Machine-learning estimates, not calculations

{"compound": "ferroelectric orthorhombic hafnium oxide", "system": "substitutional fluorine impurity at the oxygen site next to a copper interstitial (F_O–Cuᵢ)", "method": "ML-HSE06", "Eb (F_O⁺ + Cuᵢ⁺ → (F_O–Cuᵢ)²⁺, positive means attraction) [eV]": -0.06}